Estimates, from a fitted model

Columns: ML-estimated bulk modulus [GPa]; ML-estimated volume per atom [Å³]
Tb2AlI3O12: 66, 14.36
PtRuCoFe: 217, 13.20
FeHS2 (P21/c): 35.0, 17.12
ZrBr4 (zirconium tetrabromide): 10.6, 33.3
NaFe0.66Cu0.34As: 42.9, 19.32
LiNb2Ag3O6: 102, 12.97
KMnS4: 20.0, 24.7
CoNd3C: 64, 23.7